Surrogate-model predictions

formula & space group & system & method & remark & result \\
\hline
HZO & Pc & zinc-tellurium pair (Zn_{Zr}–Te_{O}), long-range-ordered alloy & ML-HSE06 hybrid DFT & shallow levels aren't counted & (+6/+4) thermodynamic transition level above the valence band edge 0.6 eV \\
monoclinic hafnium oxide & - & migration of the cobalt interstitial, charge state +3 & ML-predicted HSE06 hybrid DFT & - & migration barrier 3.74 eV \\